A fitted model's guesses for known or invented materials (not calculations).

tetragonal Ba2CaO7Si2 [P-421m], (101) surface by ML-DFT-r2SCAN → ionization potential 4.86 eV